These calculated values have been blurred a little, so none is exact

| Formula | Space group | Case | Method | Remark | Result |
|---|---|---|---|---|---|
| Hf0.5Zr0.5O2 in hafnia's polar orthorhombic form, with Hf and Zr in alternate (001) planes | - | Sr on Hf's site next to interstitial H | approximate HSE06 | - | neutral complex dissociation energy 4.12 eV |
| zinc-blende ZnS | - | Al-on-Zn substitution in the first coordination shell of a vacancy on the S sublattice | approximate HSE06 | - | binding energy (Fermi level at mid-gap) -0.07 eV |
| wurtzite GaN | - | substitutional Cd on the Ga sublattice next to Ge substituting for Ga | approximate HSE06 | - | binding energy of the +1 complex -0.08 eV |
| wurtzite ZnO | P63mc | complex of F substituting for O and the Zn vacancy | approximate HSE06 | - | complex binding energy with E_F at mid-gap 1.45 eV |
| HfO2 | Pca21 | nearest-neighbor pair of a missing oxygen atom and nitrogen at an oxygen site | approximate HSE06 | a level of N_O–v_O may be missing | pair binding energy (N_O(-1) + v_O(+2) → N_O–v_O(+1)) 1.06 eV |
| alpha-quartz SiO2 | P3221 | nearest-neighbor pair of F on the O site and a F_O substitution | approximate HSE06 | - | pair binding energy for a Fermi level at mid-gap 0.23 eV |
| bixbyite In2O3 | - | titanium on the indium site next to a vacancy on the oxygen site | approximate HSE06 | - | binding energy (positive if they attract) (Fermi level at mid-gap) -0.33 eV |
| 4H-SiC | - | one Ti atom in place of a host Si atom immediately neighbouring O on the C sublattice | approximate HSE06 | - | energy released by the reaction O_C(+2) + Ti_Si(0) → O_C–Ti_Si(+2) 1.04 eV |
| β-Ga2O3 | - | nearest-neighbor pair of an O vacancy and a vacancy on the O site | approximate HSE06 | - | neutral binding energy 0.25 eV |
| zinc-blende GaSb | - | Te_Sb-V_Sb complex | approximate HSE06 | Te_Sb–v_Sb(0) can rearrange into a lower defect; the host may rearrange around Te_Sb–v_Sb(0); Te_Sb–v_Sb can rearrange into a lower defect; v_Sb(-1) can rearrange into a lower defect; v_Sb can rearrange into a lower defect | reaction energy gain for Te_Sb(+1) + v_Sb(-1) → Te_Sb–v_Sb(0) 0.62 eV |
| molybdenite (MoS2) | P63/mmc | complex of a F atom occupying a S site and a H interstitial | approximate HSE06 | - | binding energy (positive if they attract) (F_S(0) + H_i(-1) → F_S–H_i(-1)) 1.59 eV |
| β-Si3N4 | - | C_Si substitution paired with substitutional O on the N sublattice | approximate HSE06 | C_Si–O_N(-7) can rearrange into a lower defect; the host may rearrange around C_Si–O_N(-7); C_Si–O_N(-7) may not be converged; some electrons of C_Si–O_N(-7) may be the host's own; C_Si(-4) can rearrange into a lower defect; some electrons of C_Si(-4) may be the host's own; C_Si(-4) may not be converged; the host may rearrange around O_N(-3); some electrons of O_N(-3) may be the host's own | pair binding energy (C_Si(-4) + O_N(-3) → C_Si–O_N(-7)) 0.64 eV |
| hexagonal La2O3 | P-3m1 | nearest-neighbor pair of nitrogen on the oxygen site and germanium substituting for lanthanum | approximate HSE06 | the host may rearrange around N_O(+2) | binding energy of the pair in charge state +3 1.22 eV |
| α-Al2O3 | R-3c | complex of the La_Al substitutional defect and one Zr atom in place of a host Al atom at nearest-neighbour separation | approximate HSE06 | - | binding energy in the neutral charge state 0.41 eV |
| CuAu-I ordered InGaAs2 | P-4m2 | one Si atom in place of a host In atom with substitutional Zn on the Ga site as its nearest neighbour, an ordered alloy | approximate HSE06 | - | binding energy for E_F pinned at the conduction band's bottom 0.2 eV |
| monoclinic ZrO2 | - | single Sc atom replacing Zr and Cl substituting for O side by side | approximate HSE06 | the host may rearrange around Cl_O–Sc_Zr(+4); the host may rearrange around Cl_O(+3); the host may rearrange around Sc_Zr(+1) | association energy for Cl_O(+3) + Sc_Zr(+1) → Cl_O–Sc_Zr(+4) 1.11 eV |
| cubic BN | - | vacancy on the N sublattice adjacent to O occupying one N site | approximate HSE06 | O_N–v_N can rearrange into a lower defect; v_N can rearrange into a lower defect | binding energy associated with O_N(+1) + v_N(+1) → O_N–v_N(+2) -0.62 eV |
| 2H-WSe2 | P63/mmc | vacancy of Se next to a vacancy of W | approximate HSE06 | - | E_B (neutral) 2.3 eV |
| rock-salt MgO | - | titanium in place of one magnesium atom beside substitutional sodium on the magnesium sublattice | approximate HSE06 | - | equilibrium binding energy at mid-gap 0.33 eV |
| zinc-blende GaAs | - | Se on As's site next to Sn on Ga's site | approximate HSE06 | - | pair binding energy for a Fermi level at the valence band's top -0.34 eV |
| diamond | - | nearest-neighbour pair of As occupying one C site and substitutional O on the C site | approximate HSE06 | As_C–O_C(-1) is lower with its parts further apart | binding energy (positive if they attract) (As_C(0) + O_C(-1) → As_C–O_C(-1)) 5.12 eV |
| rutile GeO2 | - | arsenic in place of one germanium atom paired with silicon substituting for germanium | approximate HSE06 | - | energy gain upon As_Ge(-1) + Si_Ge(0) → As_Ge–Si_Ge(-1) 0.1 eV |
| fluorite CaF2 | - | Y at a Ca site beside substitutional La on the Ca sublattice | approximate HSE06 | - | binding energy (attraction positive) for La_Ca(+1) + Y_Ca(+1) → La_Ca–Y_Ca(+2) -0.51 eV |
| zircon, ZrSiO4 | - | interstitial H atom in the first coordination shell of the Si vacancy | approximate HSE06 | the host may rearrange around v_Si–H_i(0); v_Si(0) can rearrange into a lower defect; the host may rearrange around v_Si(0); v_Si can rearrange into a lower defect | binding energy (positive if they attract) (between neutral defects) 6.31 eV |